Machine-learning estimates, not calculations

At the ML-estimated r2SCAN+rVV10 level, zinc diselenide (110)/indium antimonide (110) shows a work of separation per unit area of 1 J/m2. At the ML-estimated r2SCAN+rVV10 level, Mo3Ga(100)/manganese(II) fluoride (100) (remark: this method failed a lab check: work of separation) shows a work of separation per unit area of 1.5 J/m2. At the ML-estimated r2SCAN+rVV10 level, Pm-3m PdCu3(110) on Pm-3m Sr3BiN(110) (remark: this method failed a lab check: work of separation) shows a work of separation per unit area of 2 J/m2. At the ML-estimated r2SCAN+rVV10 level, niobium phosphide (001)/YPt2(100) shows a work of separation per unit area of 3.5 J/m2. At the ML-estimated r2SCAN+rVV10 level, FeNi3(111)/dihafnium sulfide (0001) shows a work of separation per unit area of 4.6 J/m2. At the ML-estimated r2SCAN+rVV10 level, Fm-3m Co(100) on I4/mcm BaTe2(112) (remark: this method failed a lab check: work of separation) shows a work of separation per unit area of 1.6 J/m2. According to ML-estimated r2SCAN+rVV10, SrMg(110)/FeAl3Si2(001) has a work of separation per unit area of 2.1 J/m2. According to ML-estimated r2SCAN+rVV10, I41/amd Mo2N(101) on Pnma Cr3C2(001) has a work of separation per unit area of 5.1 J/m2. According to ML-estimated r2SCAN+rVV10, TiTc(110)/TmIn3(110) has a work of separation per unit area of 3.1 J/m2. According to ML-estimated r2SCAN+rVV10, Pmmn RuB2(100) on P-3m1 SrZn2P2(0001) (remark: this method failed a lab check: work of separation) has a work of separation per unit area of 1.7 J/m2. According to ML-estimated r2SCAN+rVV10, silver(111)/zinc telluride (111)A (remark: this method failed a lab check: work of separation) has a work of separation per unit area of 0.9 J/m2. According to ML-estimated r2SCAN+rVV10, iridium(001) on a rhodium silicide (001) substrate (remark: this method has passed no lab check, and failed one on pairs that react) has an interface separation energy of 4.2 J/m2.